Estimated by a model fitted to DFT

La₂SiO₅(100) [P2₁/c] covered by CaMoO₄(001) [I4₁/a] | ML-r2SCAN+rVV10 | work of separation: 0.8 J/m²
Sr(001)/LiAlO₂(100) | ML-r2SCAN+rVV10 (remark: this method failed a lab check: a work of adhesion's change between two substrates) | work of separation: 0.4 J/m²
YCu₅(0001) [P6/mmm] covered by Zn(0001) [P6₃/mmc] | ML-r2SCAN+rVV10 | work of separation: 2.8 J/m²
Sr₃V₂O₈(01-12) [R-3m] covered by TbMg(110) [Pm-3m] | ML-r2SCAN+rVV10 (remark: this method failed a lab check: work of separation) | work of separation: 1.4 J/m²
Pd₂B(110) [Pnnm] covered by CoAl(110) [Pm-3m] | ML-r2SCAN+rVV10 | work of separation: 3 J/m²
Ta(110) [Im-3m] covered by Ni₂Ge(100) [Pnma] | ML-r2SCAN+rVV10 | work of separation: 4.1 J/m²
I41/amd MoB(001) on P-3m1 MgI2(01-11) | ML-r2SCAN+rVV10 (remark: this method failed a lab check: work of separation) | work of separation: 0.5 J/m²
SiO₂(100) [P4₁2₁2] covered by Ni₃B(001) [Pnma] | ML-r2SCAN+rVV10 (remark: this method failed a lab check: work of separation) | work of separation: 2.5 J/m²